Surrogate-model predictions

Formula & Functional & Remark & Work of separation [J/m²] \\
\hline
orthorhombic Ni2Si(001)/orthorhombic MgTi2O5(001) stack & estimated r2SCAN+rVV10 & this method failed a lab check: work of separation & 1.61 \\
Au(001)/TiO2(101) (anatase type) & estimated r2SCAN+rVV10 & this method failed a lab check: a work of adhesion's change between two substrates & 0.55 \\
Rh(001)/fluorite-type CeO2(110) & estimated r2SCAN+rVV10 & this method failed a lab check: a work of adhesion's change between two substrates & 1.96 \\
hexagonal Ti3Se4(10-10)/cubic Co2MnGa(110) stack & estimated r2SCAN+rVV10 & - & 1.88 \\
I4/mmm ZrH2(101) on Im-3m V(100) & estimated r2SCAN+rVV10 & - & 3.27 \\
tetragonal Ta2B(101)/hexagonal Cd(0001) stack & estimated r2SCAN+rVV10 & - & 2.42 \\
tetragonal NbGa3(001)/tetragonal InBi(001) stack & estimated r2SCAN+rVV10 & - & 1.3 \\
hexagonal NbSe2(0001)/hexagonal NbN(10-10) stack & estimated r2SCAN+rVV10 & - & 0.6 \\